Estimated by a model fitted to DFT

film of orthorhombic perovskite NdScO3 (100) on orthorhombic CaTiO3 (001) by surrogate r2SCAN+rVV10 => W_sep 2.8 J/m^2
P21/m Pt6Si5(001) on Fm-3m Rh(111) by surrogate r2SCAN+rVV10 => W_sep 4.69 J/m^2
P-6m2 LiPd(10-10) on Pnma YScO3(100) by surrogate r2SCAN+rVV10 (remark: this method failed a lab check: work of separation) => W_sep 1.58 J/m^2
film of orthorhombic Zr3AlN (001) on orthorhombic Li2PdO2 (011) by surrogate r2SCAN+rVV10 (remark: this method failed a lab check: work of separation) => W_sep 1.93 J/m^2